Estimates, from a fitted model

ML-estimated incompressibility [GPa]
AgCe2(VO4)3, 100
TiAs2, 125
Sr2BaCu2(BiO4)2, 74
Ta2PdO6, 211
Mo0.95Zr0.05As2, 160
Y3Mo4Al2 (No. 12), 113
Ga0.9B0.1, 68
Ba0.5Yb0.5C6, 118
FePtF6 (No. 148), 26.3
BiTaS4, 41.7
SrSb3S5, 32.2
LiInV4O8, 163
KIr2, 128
EuGe0.03Pd2.97B0.32, 128
AgS3, 22.8
Ag0.9Ge0.1 (P63/mmc), 97
MnSe3O (No. 148), 31.5
Na3Dy3Te2O12, 114
Ta3Pd2C, 252
B1.2MoC1.8, 292
Zn2Mo3N, 226
B5Pt4, 246
Ti2C3, 228
BiI0.3Cl2.7, 18.3
PN, 59
NiP2F12 (No. 2), 20.9
Li2TeBr6, 17.0
Na4Pb0.2Sn0.8S4 (No. 114), 24.4
Ir0.7Rh0.3, 324
Ca7TaGe2N9, 105
Sr6Mn2Ni2As6O25, 88